# Neural-network predictions for possibly hypothetical materials (not simulated directly)

ML-DFT-r2SCAN predicts that Zr₈Al₃V₂Cu (P6/mmm, No. 191) has a plasma frequency of 2.10 eV.
ML-r2SCAN+rVV10 with HSE06 band edges gives orthorhombic Cu₂SnTe₃(010) deposited on hexagonal YInO₃(112̄0) (remark: this method failed a lab check) an n-type SBH of 0.69 eV.
ML-DFT-r2SCAN gives Ca₃Al₂N₄ (Pnna, No. 52) a direction-averaged phonon thermal conductivity of the isotopically pure crystal at 300 K from the Boltzmann transport equation with r2SCAN of 4.4 W/(m·K).
ML-r2SCAN+rVV10 with HSE06 band edges gives tetragonal FePt(001) deposited on tetragonal Hg₂GeSe₄(001) (remark: this method failed a lab check) an n-type SBH of 0.20 eV.
ML-rev-vdW-DF2 gives the (110) surface of Cs2Ba2GaSbTe6 (I4mm) a surface energy of 0.26 J m-2.
ML-r2SCAN+rVV10 with HSE06 band edges predicts that orthorhombic YGe(001) deposited on trigonal ZrS₂(0001) (remark: this method failed a lab check) has an n-type SBH of 0.24 eV.
ML-DFT-r2SCAN predicts that Sr₂Pd₃PtSn₄ (P4̄m2, No. 115) has a room-temperature resistivity of 27.4 micro-ohm cm.
ML-DFT-r2SCAN predicts that V3Mn2Ga2 (R-3m) has a plasma frequency of 2.17 eV.
ML-r2SCAN+rVV10 predicts that CuAu(101) on polar orthorhombic hafnia-structured ZrO₂(110) (remark: this method failed a lab check) has a work of separation W_sep of 1.18 J m-2.
ML-DFT-r2SCAN gives the Be–HfSiO₄ interface, with 2 O/nm² at the interface (remark: a learned potential made the glass; this method failed a lab check) an effective work function of 3.96 eV.
ML-r2SCAN+rVV10 with HSE06 band edges predicts that the HfSiS/HfSe₂ monolayer contact (remark: this method failed a lab check) has an n-type SBH of 0.25 eV.
ML-DFT-r2SCAN gives a (310)-oriented Bi₃SbO₇ surface (C222₁, No. 20) (from the bulk band edges) an ionization potential (IP) of 5.58 eV.
ML-DFT-r2SCAN gives a (101)-oriented LaYO₃ surface (Pnma, No. 62) (from the bulk band edges) an ionization potential (IP) of 4.65 eV.
ML-r2SCAN with HSE06's shift gives amorphous Zr55Ta45 oxide (remark: a learned potential made the glass; this method failed a lab check) a predicted Tauc bandgap Eg of 4.81 eV.
ML-DFT-r2SCAN predicts that LiLuO₂ (I4₁/amd, No. 141) has a static dielectric constant of 25.0.
ML-DFT-r2SCAN predicts that Rb₃Y₂ScC₆O₁₈ (R3̄, No. 148) has a formation energy of -2.33 eV/atom.
ML-r2SCAN+rVV10 predicts that F-43m BAs(100) on P63/mmc Ru(10-10) (remark: this method failed a lab check) has a work of separation W_sep of 3.78 J m-2.
ML-DFT-HSE06 gives CaBi₂AlO₆ (R3, No. 146) an electronic contribution to the dielectric constant of 5.39.
ML-r2SCAN with HSE06 band edges predicts that the 6H-SiC(0001)–Sc₅Si₃ interface (remark: this method failed a lab check) has an n-type SBH of 0.87 eV.
an ML model of a calculation of effective masses (r2SCAN on HSE06's structure, without spin-orbit coupling) predicts that LaHfAsO₆ (P312, No. 149) has a mean hole effective mass mh* of 3.7 m0.
ML-r2SCAN, quasi-harmonic to first order predicts that MgAl2S4 (Pc) has a r²SCAN orientation-averaged coefficient of linear thermal expansion at 300 K of 7.0 ppm/K.
ML-DFT-r2SCAN gives Nd₃GaSe₃S₃ (Cmc2₁, No. 36) an electronic contribution to the dielectric constant of 6.94.
ML-r2SCAN+rVV10 gives the Ru(112̄0)/HfS₂ monolayer contact an unrelaxed work of adhesion of 2.78 J m-2.
ML-DFT-r2SCAN predicts that ScRh₃Mg₂ (P3̄m1, No. 164) has a plasma frequency of 5.50 eV.